Throughout this document, values are a machine-learned model's estimates of what the named functional would produce, not calculations or measurements. Some random noise has been added.

Our estimated DFT (r2SCAN) estimate of the dopant segregation energy for Zn on the Ge sublattice at the interface that Ge (110) forms with Tl (remark: an idealized interface) is -0.6 eV.
Estimated DFT (r2SCAN) | Bi occupying one Si site placed at the a-HfSiO4-on-Si (100) interface (remark: an idealized interface; a learned potential made the glass) | segregation energy (negative when the best interface site is more stable than a site inside the semiconductor) | -0.4 eV
The short answer is that the estimated DFT (r2SCAN) segregation energy (energy change on moving the dopant from inside the semiconductor to its most stable interface site) for Ti (hcp) on Si (100) with the O_i defect at the interface (remark: an idealized interface) is -0.6 eV.
Applied to the Ti_i defect at the interface that SiGe (100) forms with CaSi (remark: an idealized interface), estimated DFT (r2SCAN) gives the bulk-to-interface transfer energy (dopant energy at the best interface site minus that in the semiconductor) as -0.95 eV.
For an extra Cu atom between lattice sites at the SiGe3 (001) face beneath a layer of a-Al0.7Ca0.3O1.35 (remark: an idealized interface; a learned potential made the glass), estimated DFT (r2SCAN) gives the interface segregation energy (referenced to the dopant inside the semiconductor, negative if the best interface site attracts it) as -0.9 eV.
The estimated DFT (r2SCAN) value of the segregation energy (negative when the best interface site is more stable than a site inside the semiconductor) for one Nb atom in an interstitial position placed at the NbGe2 (CrSi2 type)-on-Si (111) interface (remark: an idealized interface) is -2.8 eV.
This section concerns the a-Nb2O5/Si (100) heterointerface hosting substitutional Se (remark: an idealized interface; a learned potential made the glass), whose segregation energy (energy change on moving the dopant from inside the semiconductor to its most stable interface site) in estimated DFT (r2SCAN) is -2.15 eV.
According to estimated DFT (r2SCAN), the segregation energy per dopant atom for W at an interstitial site placed at the a-ScTaO4-on-Si (100) interface (remark: an idealized interface; a learned potential made the glass) equals about 0.06 eV.
Property: segregation energy (dopant energy at the best interface site minus that inside the semiconductor); system: a single W interstitial at the Si (100) face beneath a layer of TiAl3 (D022) (remark: an idealized interface); estimated DFT (r2SCAN) value: about -2.7 eV.
With estimated DFT (r2SCAN), the interface segregation energy for an interstitial Nb atom at the a-Ca0.8Ge0.2O1.2/SiGe (100) interface (remark: an idealized interface; a learned potential made the glass) is -0.35 eV.
If you need the segregation energy (negative when the best interface site is more stable than a site inside the semiconductor) for In on the Si sublattice at an interface site in the TiAl2 (relaxed from COD 1528043)/Si (100) stack (remark: an idealized interface), estimated DFT (r2SCAN) gives about -1.1 eV.
Estimated DFT (r2SCAN) predicts the segregation energy (final minus initial energy as the dopant leaves the semiconductor interior for the best interface site) for interstitial Cr at the buried interface of GdSi-covered Ge (110) (remark: an idealized interface) to be -2.99 eV.
For an extra Ag atom between lattice sites at the interface of ZrSi (FeB type) on Ge (100) (remark: an idealized interface), the bulk-to-interface segregation energy at the estimated DFT (r2SCAN) level of theory is about -2.0 eV.
